Estimated by a model fitted to DFT

formula & functional & remark & work of separation [J/m^2] \\
\hline
Pm-3m HfIr3(100) on P-421c Pd4Se(001) & surrogate r2SCAN+rVV10 & - & 4.7 \\
P-3m1 PdTe2(0001)/F-43m CuCl(110) interface & surrogate r2SCAN+rVV10 & this method failed a lab check: work of separation & 0.3 \\
Im-3m Nb(100)/P4/mcc NbTe4(100) interface & surrogate r2SCAN+rVV10 & - & 2.8 \\
Fm-3m Co2FeAl(110) on Fm-3m Pt(110) & surrogate r2SCAN+rVV10 & - & 4.9 \\
Al3Sc(111)/LaAlO3(10−10) (rhombohedral perovskite structure) interface & surrogate r2SCAN+rVV10 & this method failed a lab check: a work of adhesion's change between two substrates & 1.3 \\
V(110) on GaN(11−20) (wurtzite structure) & surrogate r2SCAN+rVV10 & this method failed its lab check & 3.4 \\
Pbam Y4C5(010)/P63/mmc Sr(10-10) interface & surrogate r2SCAN+rVV10 & - & 1.7 \\
Pnma Ni2Ge(001)/P-3m1 TiTe2(0001) interface & surrogate r2SCAN+rVV10 & - & 1.5 \\
P63/mcm Ti5Si3(10-10) on Ama2 Sr2SnS4(100) & surrogate r2SCAN+rVV10 & this method failed a lab check: work of separation & 2.4 \\
P4/mbm Ta3B2(110)/R-3m RbErO2(0001) interface & surrogate r2SCAN+rVV10 & this method failed a lab check: work of separation & 0.5 \\
Pa-3 PdAs2(100) on F-43m VFeSb(100) & surrogate r2SCAN+rVV10 & this method failed a lab check: work of separation & 2.8 \\
Cmcm ZrSi(001)/I-42m NiSi3P4(102) interface & surrogate r2SCAN+rVV10 & this method failed a lab check: work of separation & 2 \\
NiAl(110)/C(0001) (graphite structure) interface & surrogate r2SCAN+rVV10 & this method failed its lab check & 0.3 \\
R-3m HgIn(01-12)/I4/mmm Y2BiO2(101) interface & surrogate r2SCAN+rVV10 & - & 0.9 \\
Pnma Ni2Si(001)/P63/mmc K3Bi(0001) interface & surrogate r2SCAN+rVV10 & this method failed a lab check: work of separation & 1 \\
Cmc21 Si2N2O(100)/R-3m MgB9N(0001) interface & surrogate r2SCAN+rVV10 & - & 3.5 \\